Machine-learning estimates, not calculations

Within ML-estimated HSE06, Cl on O's site next to interstitial F in α-Al2O3 in R-3c is found to have a binding energy (positive if they attract) (Cl_O(+1) + F_i(0) → Cl_O–F_i(+1)) of 0.59 eV.